According to ML-r2SCAN+rVV10, the CaHBr homobilayer (remark: this method failed a lab check) has a separation energy per unit area of 0.278 J/m^2.